Machine-learning estimates, not calculations

crystal	case	functional	remark	result
monoclinic HfO2	W_Hf-W_Hf pair	surrogate HSE06	shallow levels aren't counted	ε(-2/-3) referenced to the valence band edge 5.51 eV
cubic CdTe	C atom occupying a Cd site paired with an O atom occupying a Te site	surrogate HSE06	shallow levels aren't counted	+2/0 level, VBM-referenced 0.83 eV